Estimated by a model fitted to DFT

estimated HSE06 run on ferroelectric orthorhombic HfO2, substitutional Si impurity at the O site next to an O vacancy (remark: shallow levels aren't counted) finished: (+8/+6) thermodynamic transition level above the valence band edge = 1.57 eV
surrogate HSE06 run on 4H-SiC, substitutional B impurity at the C site next to Ni in an interstitial position (remark: shallow levels aren't counted) finished: (0/-1) thermodynamic transition level above the valence band edge = 1.87 eV
ML-estimated HSE06 run on α-quartz SiO2 [P3221, No. 154], substitutional Al impurity at the Si site next to H in an interstitial position (remark: shallow levels aren't counted) finished: (0/-2) thermodynamic transition level above the valence band edge = 6.41 eV
ML-HSE06 run on θ-Al2O3, substitutional Zn impurity at the Al site next to Cr in an interstitial position (remark: shallow levels aren't counted) finished: (0/-1) thermodynamic transition level above the valence band edge = 5.46 eV
estimated HSE06 run on 2H-MoS2 [P63/mmc, No. 194], substitutional Ti impurity at the Mo site next to Fe in an interstitial position (remark: shallow levels aren't counted) finished: (0/-1) thermodynamic transition level above the valence band edge = 1.12 eV
surrogate HSE06 run on monoclinic ZrO2 [P21/c, No. 14], substitutional Re impurity at the Zr site next to a substitutional Y impurity at the Zr site (remark: shallow levels aren't counted) finished: (-1/-2) thermodynamic transition level above the valence band edge = 4.95 eV
ML-predicted HSE06 run on cubic In2O3, substitutional F impurity at the O site next to Cr in an interstitial position (remark: shallow levels aren't counted) finished: (+3/+2) thermodynamic transition level above the valence band edge = 1.78 eV
estimated HSE06 run on zinc-blende AlAs [F-43m], F on As's site next to S on As's site (remark: shallow levels aren't counted) finished: (+3/+1) thermodynamic transition level above the valence band edge = 0.52 eV
estimated HSE06 run on rock-salt MgO, substitutional Ti impurity at the Mg site next to C in an interstitial position (remark: shallow levels aren't counted) finished: (+3/+2) thermodynamic transition level above the valence band edge = 1.84 eV
surrogate HSE06 run on beta-Si3N4 [P63/m], Al on Si's site next to interstitial Na (remark: shallow levels aren't counted) finished: (0/-2) thermodynamic transition level above the valence band edge = 5.33 eV
ML-estimated HSE06 run on rutile GeO2 [P42/mnm, No. 136], substitutional Ga impurity at the O site next to Li in an interstitial position (remark: shallow levels aren't counted) finished: (+6/+4) thermodynamic transition level above the valence band edge = 0.76 eV
ML-predicted HSE06 run on 2H-WS2 [P63/mmc, No. 194], substitutional Na impurity at the W site next to a substitutional Ta impurity at the W site (remark: shallow levels aren't counted) finished: (-2/-3) thermodynamic transition level above the valence band edge = 1.22 eV
ML-HSE06 run on diamond cubic Si [Fd-3m, No. 227], Mn in an interstitial position next to Na in an interstitial position (remark: shallow levels aren't counted) finished: (+1/0) thermodynamic transition level above the valence band edge = 1.06 eV
estimated HSE06 run on HfSiO4 [I41/amd], C on O's site next to Sc on Si's site (remark: shallow levels aren't counted) finished: (+1/0) thermodynamic transition level above the valence band edge = 3.41 eV
ML-predicted HSE06 run on β-Ga2O3 [C2/m], N on O's site next to interstitial Cu (remark: shallow levels aren't counted) finished: (+2/+1) thermodynamic transition level above the valence band edge = 1.47 eV
ML-estimated HSE06 run on cubic Y2O3 [Ia-3, No. 206], substitutional Hf impurity at the Y site next to a substitutional Zn impurity at the Y site (remark: shallow levels aren't counted) finished: (-2/-3) thermodynamic transition level above the valence band edge = 5.56 eV
ML-predicted HSE06 run on ZrSiO4 [I41/amd, No. 141], substitutional I impurity at the O site next to a Si vacancy (remark: shallow levels aren't counted) finished: (+2/+1) thermodynamic transition level above the valence band edge = 1.44 eV
estimated HSE06 run on diamond-cubic Ge [Fd-3m], As on Ge's site next to F on Ge's site (remark: shallow levels aren't counted) finished: (0/-1) thermodynamic transition level above the valence band edge = 0.68 eV
estimated HSE06 run on InGaZnO4 [P2/m, No. 10], substitutional Li impurity at the Zn site next to a substitutional W impurity at the Zn site, an ordered alloy (remark: shallow levels aren't counted) finished: (+3/+2) thermodynamic transition level above the valence band edge = 1.9 eV
surrogate HSE06 run on ZnTe [F-43m, No. 216], substitutional Mo impurity at the Zn site next to H in an interstitial position (remark: shallow levels aren't counted) finished: (+1/-1) thermodynamic transition level above the valence band edge = 1.14 eV
ML-estimated HSE06 run on CaF2 [Fm-3m, No. 225], substitutional Mg impurity at the Ca site next to a substitutional Sn impurity at the Ca site (remark: shallow levels aren't counted) finished: (+2/0) thermodynamic transition level above the valence band edge = 5.28 eV
ML-HSE06 run on rhombohedral LaAlO3 [R-3c, No. 167], substitutional C impurity at the Al site next to H in an interstitial position (remark: shallow levels aren't counted) finished: (+4/+3) thermodynamic transition level above the valence band edge = 0.01 eV
surrogate HSE06 run on HfZrO4 [Pc, No. 7], substitutional Te impurity at the O site next to a substitutional W impurity at the Hf site, an ordered alloy (remark: shallow levels aren't counted) finished: (+8/+6) thermodynamic transition level above the valence band edge = 0.65 eV
ML-predicted HSE06 run on hexagonal La2O3, substitutional Sn impurity at the La site next to the O self-interstitial (remark: shallow levels aren't counted) finished: (-1/-3) thermodynamic transition level above the valence band edge = 3.83 eV
surrogate HSE06 run on wurtzite GaN, substitutional W impurity at the Ga site next to a substitutional Zn impurity at the Ga site (remark: shallow levels aren't counted) finished: (+1/0) thermodynamic transition level above the valence band edge = 2.36 eV
estimated HSE06 run on 2H-AlN, substitutional Si impurity at the N site next to a substitutional Zr impurity at the Al site (remark: shallow levels aren't counted) finished: (+2/+1) thermodynamic transition level above the valence band edge = 1.55 eV
estimated HSE06 run on bixbyite Sc2O3, substitutional Zr impurity at the Sc site next to vanadium in an interstitial position (remark: shallow levels aren't counted) finished: (+2/+1) thermodynamic transition level above the valence band edge = 4.24 eV
estimated HSE06 run on zinc-blende BAs, substitutional Cl impurity at the As site next to a substitutional S impurity at the As site (remark: shallow levels aren't counted) finished: (+2/+1) thermodynamic transition level above the valence band edge = 0.61 eV
ML-predicted HSE06 run on zinc-blende GaP [F-43m], Li on Ga's site next to Ti on Ga's site (remark: shallow levels aren't counted) finished: (-1/-2) thermodynamic transition level above the valence band edge = 1.74 eV
estimated HSE06 run on zinc-blende GaAs, substitutional Ta impurity at the Ga site next to a substitutional Zn impurity at the Ga site (remark: shallow levels aren't counted) finished: (0/-1) thermodynamic transition level above the valence band edge = 1.22 eV
surrogate HSE06 run on h-BN [P63/mmc, No. 194], substitutional Be impurity at the B site next to a substitutional Mn impurity at the B site (remark: shallow levels aren't counted) finished: (0/-1) thermodynamic transition level above the valence band edge = 2.52 eV